Machine-learning estimates, not calculations

compound & functional & remark & interfacial work of separation [J/m2] \\
\hline
Al$_3$Sc (111) on top of Al-terminated Nb$_2$AlC (0001) & ML-predicted r2SCAN+rVV10 & this method has passed no lab check, and failed one on pairs that react & 2.59 \\
Nb$_3$Au (110) (Pm$\bar{3}$n) deposited on bismuth ruthenate (110) (Fd$\bar{3}$m) & ML-predicted r2SCAN+rVV10 & - & 4.88 \\
hafnium diboride (10$\bar{1}$1) (P6/mmm) deposited on magnesium fluoride (100) (P4$_2$/mnm) & ML-predicted r2SCAN+rVV10 & this method failed a lab check: work of separation & 1.38 \\
ruthenium aluminide (111) (Pm$\bar{3}$m) deposited on FeAl$_6$ (001) (Cmcm) & ML-predicted r2SCAN+rVV10 & - & 5.45 \\
lithium (100) (Im$\bar{3}$m) deposited on ErMg (100) (Pm$\bar{3}$m) & ML-predicted r2SCAN+rVV10 & - & 1.43 \\
VIr$_3$ (111) (Pm$\bar{3}$m) deposited on pentatungsten trisilicide (101) (I4/mcm) & ML-predicted r2SCAN+rVV10 & - & 5.07 \\
Fm-3m Ag(100) on P42/mnm V8N(100) & ML-predicted r2SCAN+rVV10 & - & 3.18 \\
Cmcm HfSi2(001) on Fm-3m PbS(100) & ML-predicted r2SCAN+rVV10 & this method failed a lab check: work of separation & 1.1 \\
osmium (0001) (P6$_3$/mmc) deposited on bismuth oxytelluride (112) (I4/mmm) & ML-predicted r2SCAN+rVV10 & this method failed a lab check: work of separation & 1.87 \\
Pnnm Pd2B(010) on P212121 BaSiO3(001) & ML-predicted r2SCAN+rVV10 & this method failed a lab check: work of separation & 0.76 \\
magnesium germanium arsenide (001) (I$\bar{4}$2d) deposited on cadmium tin arsenide (100) (I$\bar{4}$2d) & ML-predicted r2SCAN+rVV10 & - & 1.09 \\
beryllium (0001) (P6$_3$/mmc) deposited on YMg (110) (Pm$\bar{3}$m) & ML-predicted r2SCAN+rVV10 & - & 2.66 \\